Approximate values from a learned model for possibly hypothetical materials:

[ML-r²SCAN0] tetragonal ZrBa2O4 (space group I4/mmm, #139): electronic part of the relative permittivity (ε_el) = 3.72
[ML-HSE06] monoclinic LaOHS (space group P21/m, #11): electronic part of the relative permittivity (ε_el) = 4.46
[ML-HSE06] tetragonal TiCa2O4 (space group P4122, #91): electronic part of the relative permittivity (ε_el) = 3.64
[ML-HSE06] monoclinic CsLiSeO3·2H2O (space group Cm, #8): electronic part of the relative permittivity (ε_el) = 2.43
[ML-r²SCAN and HSE06] rhombohedral OsNaF6 (space group R-3, #148): electronic part of the relative permittivity (ε_el) = 2.16
[ML-r²SCAN] rhombohedral MgTeO3·6H2O (space group R3, #146): electronic part of the relative permittivity (ε_el) = 2.59
[ML-HSE06] monoclinic FeMnAs4O12 (space group C2/c, #15): electronic part of the relative permittivity (ε_el) = 3.07
[ML-HSE06] Sc6V9In3O20 (space group C2/m): electronic part of the relative permittivity (ε_el) = 6.48
[ML-r²SCAN] Sr2VO4 (space group Pna21): electronic part of the relative permittivity (ε_el) = 4.00
[ML-HSE06] tetragonal GaCo2Sc2Sb (space group I-42d, #122): electronic part of the relative permittivity (ε_el) = 18.4
[ML-r²SCAN] Na2ZnNbSe3S (space group Cm): high-frequency dielectric constant ε_∞ (r2SCAN) = 6.76
[ML-HSE06] tetragonal Mo2PrKO8 (space group I-4, #82): electronic part of the relative permittivity (ε_el) = 3.58
[ML-r²SCAN] monoclinic InAg2SbO6 (space group P2/m, #10): high-frequency dielectric constant ε_∞ (r2SCAN) = 8.2
[ML-HSE06] CoF3 (space group Cmcm): electronic part of the relative permittivity (ε_el) = 2.76
[ML-r²SCAN] trigonal Mn2BaSbP (space group P-3, #147): electronic part of the relative permittivity (ε_el) = 12.2
[ML-r²SCAN] glaserite-type Ru2NaRb3O8: electronic part of the relative permittivity (ε_el) = 3.12